Estimates for ideal, clean interfaces

We ran estimated r2SCAN+rVV10 on Pm-3m ZrRu(110) on Fd-3m ZrMo2(110) and found that its W_sep is 4 J/m².
When a Pd2Si(10-10)/Cr(111) stack is calculated with estimated r2SCAN+rVV10, the W_sep is 3.8 J/m².
When a TmIn3(110)/CaPtO3(110) stack is calculated with estimated r2SCAN+rVV10 (remark: this method failed a lab check: work of separation), the W_sep is 3.9 J/m².
When an YPt2(100)/Ba3TiS5(001) stack is calculated with estimated r2SCAN+rVV10 (remark: this method failed a lab check: work of separation), the W_sep is 1.2 J/m².